# Machine-learning estimates (not first-principles results)

ML-r2SCAN gives Sc8Si8Tc5Ru15W4 (P4/mbm) a T_D of 475 K.
ML-r2SCAN gives tetragonal RhIn4 (I4_1/acd) a T_D of 200 K.
ML-r2SCAN gives triclinic Ni2PdS4 (P-1) a T_D of 350 K.
ML-r2SCAN gives monoclinic Zr3ZnIn (P2_1/m) a T_D of 265 K.
ML-r2SCAN predicts that Ni8In2As (P4/mmm) has a T_D of 387 K.
ML-r2SCAN predicts that tetragonal Zr5CoSb9 (P4/n) has a T_D of 305 K.
ML-r2SCAN gives AuSc5Se4 (I4/m) a T_D of 345 K.
ML-r2SCAN predicts that orthorhombic BaCu2Po2 (Pnma) has a T_D of 179 K.